Output of a DFT surrogate for known or invented materials (not calculations).

interface of Al<sub>0.375</sub>Ga<sub>0.625</sub>N with In<sub>0.25</sub>Al<sub>0.75</sub>N, (0001) orientation, at the in-plane lattice constant of ZnO / ML-HSE06 + spin-orbit coupling (remark: this method failed a lab check) / conduction band offset (In<sub>0.25</sub>Al<sub>0.75</sub>N relative to Al<sub>0.375</sub>Ga<sub>0.625</sub>N): -0.25 eV
interface of In<sub>0.25</sub>Al<sub>0.75</sub>As<sub>0.1875</sub>P<sub>0.8125</sub> with AlP, (110) orientation, at the in-plane lattice constant of Zn<sub>0.6875</sub>Cd<sub>0.3125</sub>S / ML-HSE06 + spin-orbit coupling (remark: this method failed a lab check) / conduction band offset (AlP relative to In<sub>0.25</sub>Al<sub>0.75</sub>As<sub>0.1875</sub>P<sub>0.8125</sub>): -0.09 eV
interface of In<sub>0.375</sub>Al<sub>0.625</sub>P<sub>0.9375</sub>Sb<sub>0.0625</sub> with Ge<sub>0.90625</sub>Sn<sub>0.09375</sub>, (110) orientation, at the in-plane lattice constant of GaAs / ML-HSE06 + spin-orbit coupling (remark: this method failed a lab check) / conduction band offset (Ge<sub>0.90625</sub>Sn<sub>0.09375</sub> relative to In<sub>0.375</sub>Al<sub>0.625</sub>P<sub>0.9375</sub>Sb<sub>0.0625</sub>): -0.18 eV
interface of InAs<sub>0.8125</sub>P<sub>0.1875</sub> with In<sub>0.5625</sub>Ga<sub>0.4375</sub>As, (110) orientation, at the in-plane lattice constant of GaSb / ML-HSE06 + spin-orbit coupling (remark: this method failed a lab check) / conduction band offset (In<sub>0.5625</sub>Ga<sub>0.4375</sub>As relative to InAs<sub>0.8125</sub>P<sub>0.1875</sub>): -0.15 eV
interface of Al<sub>0.4375</sub>Ga<sub>0.5625</sub>Sb with In<sub>0.9375</sub>Ga<sub>0.0625</sub>As, (110) orientation, at the in-plane lattice constant of In<sub>0.553</sub>Ga<sub>0.447</sub>As / ML-HSE06 + spin-orbit coupling (remark: this method failed a lab check) / conduction band offset (In<sub>0.9375</sub>Ga<sub>0.0625</sub>As relative to Al<sub>0.4375</sub>Ga<sub>0.5625</sub>Sb): -0.84 eV
interface of In<sub>0.4375</sub>Al<sub>0.5625</sub>As with In<sub>0.3125</sub>Al<sub>0.6875</sub>As<sub>0.9375</sub>Sb<sub>0.0625</sub>, (001) orientation, at the in-plane lattice constant of InP / ML-HSE06 + spin-orbit coupling (remark: this method failed a lab check) / conduction band offset (In<sub>0.3125</sub>Al<sub>0.6875</sub>As<sub>0.9375</sub>Sb<sub>0.0625</sub> relative to In<sub>0.4375</sub>Al<sub>0.5625</sub>As): 0.14 eV
Zn0.4375Cd0.5625Se/Al0.875Ga0.125As0.6875Sb0.3125 on Zn0.625Cd0.375Se(001) / ML-HSE06 + spin-orbit coupling (remark: this method failed a lab check) / conduction band offset (Al<sub>0.875</sub>Ga<sub>0.125</sub>As<sub>0.6875</sub>Sb<sub>0.3125</sub> relative to Zn<sub>0.4375</sub>Cd<sub>0.5625</sub>Se): 0.80 eV
interface of Al<sub>0.9375</sub>Ga<sub>0.0625</sub>As with Hg<sub>0.1875</sub>Mg<sub>0.8125</sub>S<sub>0.6875</sub>Se<sub>0.3125</sub>, (001) orientation, at the in-plane lattice constant of GaAs / ML-HSE06 + spin-orbit coupling (remark: this method failed a lab check) / conduction band offset (Hg<sub>0.1875</sub>Mg<sub>0.8125</sub>S<sub>0.6875</sub>Se<sub>0.3125</sub> relative to Al<sub>0.9375</sub>Ga<sub>0.0625</sub>As): -0.48 eV